Estimated by a model fitted to DFT

Within ML-predicted r2SCAN+rVV10, orthorhombic BaAg2(011) on fcc Au(111) is found to have a work of separation of 1.8 J/m².